Machine-learning estimates, not calculations

## bixbyite Y2O3, first-neighbour pair formed by one Te atom in place of a host O atom and an extra Cu atom between lattice sites
ML-estimated HSE06 results
remark: shallow levels aren't counted
transition level for +3/+2 relative to the VBM: 1.11 eV

## cubic In2O3, complex of the C-on-O substitution and substitutional C on the In site at nearest-neighbour separation
ML-predicted HSE06 results
remark: shallow levels aren't counted
thermodynamic charge transition level (+7/+5) from the valence band: 0.72 eV

## cubic ZnTe, one F atom in place of a host Te atom adjacent to the I_Te substitutional defect
ML-predicted HSE06 results
remark: shallow levels aren't counted
depth of the +2/0 level below the CBM: 1.03 eV

## MgO (space group Fm-3m), complex of substitutional Fe on the Mg sublattice and a Mn interstitial
ML-predicted HSE06 results
complex binding energy for total charge +5: -1.62 eV

## SiO2 (space group P3221), I hopping via vacancies, α-quartz, on O's site, paired with a vacancy of O, charge +1
surrogate r2SCAN results
migration barrier: 4.69 eV

## cubic C (carbon) (space group Fd-3m), vanadium substitutional paired with a tin substitutional
surrogate DFT-HSE06 results
E_bind (Sn_C⁰ + vanadium_C⁻¹ → (Sn_C-vanadium_C)⁻¹, isolated defects minus complex): 0.11 eV

## alpha-Al2O3 (space group R-3c), nearest-neighbor pair of S in place of one O atom and a Cl_O substitution
estimated HSE06 results
pair binding energy for a Fermi level at mid-gap: 0.36 eV

## m-ZrO2, Ag on Zr's site next to interstitial Li
estimated HSE06 results
binding energy associated with Ag_Zr(-1) + Li_i(+1) → Ag_Zr–Li_i(0): 0.85 eV

## ferroelectric orthorhombic HfO2, nearest-neighbour configuration of Re on the Hf sublattice and one Y atom in place of a host Hf atom
ML-HSE06 results
binding energy (positive if they attract) (Fermi level at the conduction band's bottom): -0.46 eV

## wurtzite GaN (space group P63mc), nearest-neighbour pair of the V_Ga defect and the Ag-on-Ga substitution
ML-estimated HSE06 results
binding energy (positive if they attract) (Ag_Ga(0) + v_Ga(+1) → Ag_Ga–v_Ga(+1)): 1.96 eV

## diamond cubic Si (space group Fd-3m), single H interstitial directly beside Se occupying one Si site
ML-HSE06 results
binding energy of the pair in charge state 0: 1.42 eV

## β-Ga2O3 (space group C2/m), single Sr atom replacing Ga immediately neighbouring a single Ge atom replacing Ga
ML-estimated HSE06 results
binding energy of the neutral pair: 3.79 eV

## HfZrO4 (space group Pc), complex of Li in place of one Zr atom and Sr in place of one Hf atom, an ordered alloy
ML-HSE06 results
fixed-charge binding energy for Li_Zr(-1) + Sr_Hf(-2) → Li_Zr–Sr_Hf(-3): 0.7 eV

## 2H-WS2 (space group P63/mmc), one In atom in place of a host W atom as a nearest neighbour of the S vacancy
ML-HSE06 results
binding energy of the neutral pair: 0.58 eV

## beta-Si3N4 (space group P63/m), Ti_Si-Be_i pair
ML-predicted HSE06 results
energy gain upon Ti_Si(0) + Be_i(0) → Ti_Si–Be_i(0): 1.74 eV

## cubic GaAs, 1NN complex of the O-on-As substitution with the Li-on-Ga substitution
surrogate HSE06 results
neutral-state association energy: 2.47 eV

## InGaZnO4 (space group P2/m), F on O's site next to P on O's site, an ordered alloy
surrogate HSE06 results
binding energy of the complex formed via F_O(+1) + P_O(-1) → F_O–P_O(0): 0.64 eV

## bixbyite Sc2O3, nearest-neighbor pair of Sn in place of one Sc atom and Ga substituting for O
surrogate HSE06 results
remark: shallow levels aren't counted
location of ε(-1/-2) above the valence band edge: 4.72 eV

## GeO2 (space group P42/mnm), As interstitial in the +3 charge state, rutile
ML-HSE06 results
energy barrier for diffusion (excluding formation): 1.88 eV

## 4H-carborundum (space group P63mc), Si-site vanadium next to Si-site Y
ML-HSE06 hybrid DFT results
binding energy (positive if they attract) (vanadium_Si(+1) + Y_Si(0) → vanadium_Si–Y_Si(+1)): 0.55 eV

## cubic BN, Ge interstitial with charge 0
estimated HSE06 results
migration barrier: 1.84 eV

## YF3 (space group Pnma), interstitial Cr atoms with charge +2, orthorhombic
ML-r2SCAN results
migration barrier: 1.55 eV

## Ge-I, Li at an interstitial site immediately neighbouring an interstitial Cu atom
ML-predicted HSE06 results
remark: shallow levels aren't counted
transition level above valence band (+2/0): 0.64 eV

## rhombohedral LaAlO3, Cl substituting for O paired with a Na atom occupying a La site
ML-HSE06 results
binding energy for Cl_O(+1) + Na_La(0) → Cl_O–Na_La(+1): 1.03 eV